A machine-learned model estimated all of the following values to approximate the stated functional; they are not calculations or measurements. Some random noise has been added.

ML-hybrid DFT (HSE06) binding energy E_b for neutral pair from neutral constituents (positive if bound) for a Sc interstitial paired with a Mo interstitial in alpha-Al₂O₃: 0.9 eV.
The entry for Ni on Ge's site next to Y on Ge's site in zinc-blende SiGe (F-43m, an ordered alloy) records the ML-hybrid DFT (HSE06) pairing energy (> 0 is attractive) for neutral pair from neutral constituents as 1.0 eV.
The entry for a Ti–N defect pair (Ti_i–N_P) in ZB InP records the ML-hybrid DFT (HSE06) Eb for neutral defects (energy cost of separating the pair) as 1.5 eV.
ML-hybrid DFT (HSE06) binding energy (positive if they attract) (between neutral defects) for a complex of a Mn interstitial defect and a Nb interstitial defect in silicon-I: about 1.11 eV.
In ML-hybrid DFT (HSE06), the binding energy for neutral defects (> 0 is attractive) associated with a ruthenium atom occupying a germanium lattice site neighboring a nitrogen atom occupying a silicon lattice site in zincblende SiGe (alloy with ordered site occupancy) is 1.8 eV.
Property: interfacial work of separation (both surfaces relaxed, impurity retained by the one that binds it more strongly); system: Au (111) in contact with Sr-ended cubic perovskite-type SrVO3 (001) across an interface containing O at a coverage of 2/3 ML (remark: this method has passed no lab check, and failed one on pairs that react); ML-r2SCAN+rVV10 value: 1.6 J m-2.
Going by ML-hybrid DFT (HSE06), the association energy for neutral pair from neutral constituents (isolated defects minus complex) for a Ge-site vacancy next to an interstitial vanadium atom in zinc blende Si₀.₅Ge₀.₅ (F4̄3m, No. 216, compositionally ordered alloy) should be 2.98 eV.
The entry for the Cu (111)/MoSi-ended A15-type Mo3Si (001) interface after the addition of 4.2 atoms of Cl per square nanometre (remark: this method has passed no lab check, and failed one on pairs that react) records the ML-r2SCAN+rVV10 relaxed separation energy per unit area as 0.7 J m-2.
Note that the ML-hybrid DFT (HSE06) Eb (neutral pair from neutral constituents, positive means attraction) for a fluorine–titanium defect pair (Fᵢ–Tiᵢ) in α-SnO (P4/nmm) is 1.53 eV.
Evaluating the segregation energy per atom (most stable interface position minus a position inside the semiconductor) for Zn at a site normally held by Ge at the Ge (111) face beneath a layer of TaSi2 (remark: an idealized interface) with ML-DFT (r2SCAN) gives -0.62 eV.
If you need the binding energy of the complex (isolated defects minus complex) for neutral defects for a vacancy of W next to interstitial Cu in 2H-WSe2 (P63/mmc), ML-hybrid DFT (HSE06) gives about 2.11 eV.
For La incorporated on the Ge sublattice adjacent to P incorporated on the Si sublattice in zincblende GeSi (alloy with ordered site occupancy), ML-hybrid DFT (HSE06) gives the binding energy (positive if they attract) (between neutral defects) as 2.2 eV.
With ML-DFT (r2SCAN), the dopant segregation energy (positive if the dopant prefers the semiconductor interior to every interface site) for an interface between PdGa and Si (111) containing an extra Cl atom between lattice sites (remark: an idealized interface) is -3.19 eV.
The ML-DFT (r2SCAN) result for the work of separation after relaxation of the Ag (001)/Al2O3 (0001) (corundum type) interface with 10.2 atoms of B per square nanometre (remark: not checked against measurements) is about 1.02 J m-2.
The ML-hybrid DFT (HSE06) number for the complex binding energy (neutral pair from neutral constituents, energy released on pairing) of a lanthanum atom occupying an indium lattice site next to the gold interstitial (La_{In}–Au_{i}) in CuAu-I ordered In0.5Ga0.5As (P-4m2, tetragonal, ordered mixed crystal) is 1.1 eV.
Going by ML-hybrid DFT (HSE06), the total association energy (energy released when the vacancy and all dopants come together, all species neutral) for the Sn3AsV complex in Ge should be 2.8 eV.
For the association energy (neutral pair from neutral constituents, positive = bound) of an Y-on-Si substitution neighboring an Au interstitial defect (Y_Si–Auᵢ) in 4H-silicon carbide, ML-hybrid DFT (HSE06) yields 0.90 eV.
